ML estimates

We ran ML-r²SCAN+U on Ce4ThTi2Br2Cl2O10 (P4mm) and found that its CBM effective mass is 3.6 m₀.